crystal	symmetry	functional	result
CoGa3(BO3)4	R-3	ML-DFT (r2SCAN)	r2SCAN electronic dielectric constant 4.07
InOF	Fddd	ML-hybrid DFT (HSE06)	optical dielectric constant 3.33